Machine-learning estimates, not calculations

Task: estimate the estimated HSE06 result for a complex of substitutional Ag on the C sublattice and a C vacancy in 3C-SiC (remark: shallow levels aren't counted).
Answer: transition level above valence band (+1/0) 1.22 eV